Formula  Functional  Remark  Predicted optical band gap (Tauc) [eV]
amorphous Ge66Nb34 oxide  ML-r2SCAN with HSE06's shift  a learned potential made the glass; this method failed a lab check  4.73
Ge<sub>0.16</sub>P<sub>0.52</sub>Se<sub>0.32</sub> glass  ML-r2SCAN with HSE06's shift  a learned potential made the glass; this method failed a lab check  1.28
Ge<sub>0.12</sub>Te<sub>0.27</sub>S<sub>0.61</sub> glass  ML-r2SCAN with HSE06's shift  a learned potential made the glass; this method failed a lab check  1.26
Bi<sub>0.29</sub>Sn<sub>0.07</sub>Se<sub>0.64</sub> glass  ML-r2SCAN with HSE06's shift  a learned potential made the glass; this method failed a lab check  1.31